Neural-network predictions (not simulated directly).

crystal  symmetry  case  method  remark  result
Na2CaMoO4  Pmn21  -  ML-r2SCAN  -  effective hole mass 8.1 m0
Ru2LaAsB  I4mm  -  ML-r2SCAN  -  bulk modulus 133 GPa
Bi3ScCs6Cl18  Cc  -  ML-r2SCAN+rVV10  without LO-TO splitting  highest Γ-point phonon frequency 320 cm⁻¹
RbCdAsO3Cl2  P6_3/mmc  -  ML-r2SCAN+rVV10  -  effective mass of electrons 0.50 m0
Cu4La3Sb4(107) slab  Immm  -  ML-r2SCAN  -  work function φ 3.62 eV
1L arsenene in contact with cadmium(0001)  -  -  ML-r2SCAN+rVV10  -  Wad (unrelaxed) 0.44 J m-2
Sb(AlF4)F4  P21/c  neutral Al vacancy, Al-rich  ML-r2SCAN+rVV10  -  energy of formation 16.49 eV
Rb2KYF6  Fm-3m  -  ML-HSE06  -  electronic dielectric constant 1.92
In3Zr4K(001) slab  P-4m2  -  ML-r2SCAN  -  surface energy per unit area 0.15 J m-2
1L antimony telluride in contact with cobalt disilicide (111)  -  -  ML-r2SCAN+rVV10  -  Wad (unrelaxed) 0.66 J m-2
MnCr3AsPt4  P-62m  -  ML-PBEsol+SOC  -  resistivity ρ at 300 K 65 μΩ cm
BAlSrOx glass (B:Al:Sr = 45:33:22)  -  -  ML-r2SCAN with HSE06's shift  a learned potential made the glass; this method failed a lab check  estimated optical band gap (Tauc) 6.40 eV
Zn0.375Cd0.625S0.1875Se0.8125/In0.375Al0.625As0.4375Sb0.5625 on InP(001)  -  -  ML-HSE06+SOC  this method failed a lab check  VBO (Zn0.375Cd0.625S0.1875Se0.8125 − In0.375Al0.625As0.4375Sb0.5625) -1.31 eV
Hg0.1875Cd0.8125Se0.875Te0.125–indium arsenide heterointerface, coherently strained to (110)-oriented GaSb  -  -  ML-HSE06+SOC  this method failed a lab check  VBO (Hg0.1875Cd0.8125Se0.875Te0.125 − InAs) -0.45 eV
tungsten(110) in contact with BaO-terminated barium zirconate (001)  -  -  ML-r2SCAN+rVV10 with HSE06 band edges  -  electron Schottky barrier 0.88 eV
Fm-3m tantalum nitride (100)/P-4m2 AlInP2(100) [zincblende (110)] Schottky contact  -  -  ML-r2SCAN+rVV10 with HSE06 band edges  this method failed a lab check  electron Schottky barrier 1.22 eV